Estimates, from a fitted model

# ML-estimated formation enthalpy [eV per atom]; ML-estimated volume per atom [Å^3]
RbScF4 is -3.88 16.25
Ga<sub>2</sub>Pb<sub>3</sub>O<sub>8</sub> is -1.47 14.15
AlTl is 0.09 23.2
Al2SiO4.5B0.5 is -3.13 11.82
GaPb<sub>3</sub> is -0.03 27.8
N<sub>6</sub>Br<sub>6</sub> (P2<sub>1</sub>/c, no. 14) is 0.23 27.6
Ni<sub>2</sub>SiH<sub>2</sub>O<sub>5</sub> is -1.78 9.39
CsAlH<sub>4</sub> is -0.31 19.84
Cr<sub>5</sub>Se<sub>8</sub> is -0.70 19.65
Zr0.4Sc0.6N0.56 is -1.63 14.87
KNa<sub>2</sub>Ag<sub>7</sub>Se<sub>5</sub> is -0.48 23.0
Rh<sub>5</sub>Ag<sub>2</sub> (Ibam, no. 72) is 0.14 14.61
Cd<sub>2</sub>Ge (Fm-3m, no. 225) is 0.01 22.8
Cu<sub>2</sub>C is 0.46 11.00
SrSe<sub>6</sub>O<sub>13</sub> is -1.16 15.22
MoBr<sub>5</sub> is -0.57 30.3